Rough figures, taken from calculations and perturbed at random

formula	system	functional	remark	result
rutile GeO2	nearest-neighbor pair of substitutional N on the O sublattice and a N_O substitution	approximate HSE06	-	E(+3/+2) − E_VBM 1.62 eV
B1 MgO	vacancy left by a missing O atom with substitutional Ti on the Mg site as its nearest neighbour	approximate HSE06	Ti_Mg–v_O(+4) may not be converged	transition level above valence band (+4/+3) 1.92 eV